Every entry in this file is a machine-learned estimate of what the listed functional would return, not a calculated or measured result. Some random noise has been added.

What does estimated r2SCAN give for the minimum segregation energy (interface minus semiconductor interior, at the most favourable site) of the YC2 (relaxed from COD 1532420)/Si(110) interface with the Be-on-Si substitution (remark: an idealized interface)? -2.38 eV.
Estimated r2SCAN predicts the segregation energy per atom (most stable interface position minus a position inside the semiconductor) for the BeAu/Si(001) interface with a single vanadium interstitial (remark: an idealized interface) to be -1.7 eV.
The estimated r2SCAN number for the segregation energy (final minus initial energy as the dopant leaves the semiconductor interior for the best interface site) of substitutional As on the Si site in the interfacial region of Be5Au/Si(001) (remark: an idealized interface) is -0.7 eV.
With the estimated r2SCAN functional, the interfacial dopant segregation energy for TiIr3 on Si(001) with a substitutional Mg atom at the interface (remark: an idealized interface) works out to -3.1 eV.
The estimated r2SCAN prediction for the energy of segregation (dopant at the optimal interface site minus dopant in the semiconductor) of an interstitial Hf atom at the boundary between SiGe(110) and a film of Gd (remark: an idealized interface) is about -3.8 eV.
The estimated r2SCAN number for the segregation energy (best interface site versus semiconductor bulk, negative values favour pile-up) of Bi on the Si sublattice where PtGe2 meets Si(001) (remark: an idealized interface) is -1.3 eV.
Q: What is the estimated r2SCAN solute segregation energy (energy with the dopant at its preferred interface site less that with it in the semiconductor) for the amorphous HfO2/Si3Ge(001) heterointerface hosting Sb occupying one Si site (remark: an idealized interface; a learned potential made the glass)? A: -0.2 eV.
The interfacial dopant segregation energy that estimated r2SCAN assigns to Sb on Si(110) with an interstitial N atom at the interface (remark: an idealized interface) is -0.4 eV.
In the case of one Be atom in place of a host Si atom in the interfacial region of Ni3Sb/Si(001) (remark: an idealized interface), the energy of segregation (dopant at the optimal interface site minus dopant in the semiconductor) from estimated r2SCAN is -1.6 eV.
In estimated r2SCAN, the best-site segregation energy (interface minus semiconductor interior) associated with Cu at an interstitial site at the boundary between Si(110) and a film of TaRh3 (relaxed from COD 1537859) (remark: an idealized interface) is -1.24 eV.
With the estimated r2SCAN functional, the dopant segregation energy (positive if the dopant prefers the semiconductor interior to every interface site) for an extra C atom between lattice sites at the Cr (bcc)/Si(111) interface (remark: an idealized interface) works out to -1.7 eV.
